Machine-learning estimates for real and hypothetical materials (not first-principles results):

With ML-HSE06 + spin-orbit coupling, we obtain for In0.5Al0.5As/Hg0.1875Zn0.375Mg0.4375S on In0.75Al0.25As(001) (remark: this method failed a lab check) a hole barrier from the first layer into the second of 1.1 eV.